Estimated by a model fitted to DFT

| Formula | Functional | Remark | Work of separation [J/m²] |
|---|---|---|---|
| Zr2Si(101)/Ti2AlN(0001) junction | ML-predicted r²SCAN+rVV10 | - | 3.71 |
| Ti8C5(01-15)/Ti(10-11) junction | ML-predicted r²SCAN+rVV10 | - | 4.37 |
| P63/mmc Ti3Al(0001) on Fm-3m YH2(111) | ML-predicted r²SCAN+rVV10 | - | 2.31 |
| Im-3m V(111) on P21/c TaON(100) | ML-predicted r²SCAN+rVV10 | this method failed a lab check: work of separation | 3.03 |
| ThRh3(111)/MoN(11-20) junction | ML-predicted r²SCAN+rVV10 | - | 4.13 |
| ThSe2(100)/KMgF3(100) junction | ML-predicted r²SCAN+rVV10 | - | 0.22 |
| P-3m1 Ta2C(10-10) on I4/mcm V5Si3(100) | ML-predicted r²SCAN+rVV10 | - | 5.6 |
| Co2Si(001)/monoclinic MoO2(10-1) junction | ML-predicted r²SCAN+rVV10 | - | 2.03 |